According to ML-DFT (r2SCAN), tetragonal CrF<sub>4</sub>K [I4/mcm] has a magnetization M of 0.000 Bohr magnetons per atom.